# Predictions of a model fitted to DFT for known or invented materials

At the ML-r2SCAN with HSE06 band edges level, Nb at the Ti position (NbTi) in tetragonal TiMg<sub>2</sub>O<sub>4</sub> (remark: further charges may be stable) shows a donor level (1+/0) above E<sub>v</sub> of 4.26 eV.

At the ML-HSE level, BaFeHf2N4 (P6mm) shows a predicted band gap of 0.52 eV.

According to ML-r2SCAN+rVV10, Zn<sub>2</sub>MgCs<sub>2</sub>Te<sub>4</sub> (Ibam, orthorhombic) (remark: without LO-TO splitting) has an ω<sub>max</sub>(Γ) of 274 1/cm.

According to ML-r²SCAN, a (01-11)-oriented surface of ThLi<sub>2</sub>N<sub>2</sub> (P-3m1, trigonal) has an ionization potential (IP) of 3.01 eV.

According to ML-r²SCAN, IrCo<sub>3</sub>Sc<sub>2</sub> (R-3m, rhombohedral) has a G of 57 GPa.

According to ML-r2SCAN+U, Ti<sub>7</sub>Ta<sub>7</sub>AlAsO<sub>32</sub> (P1, triclinic) has a bulk modulus B<sub>0</sub> of 202 GPa.

At the ML-r2SCAN+rVV10 level, Cu2C3P3H5I2 (P-1) shows an electron band mass of 1.80 m₀.

At the ML-r2SCAN+rVV10 level, ML BiOI supported on CoSi<sub>2</sub>(111) shows an unrelaxed work of separation W<sub>sep</sub> of 0.28 J/m2.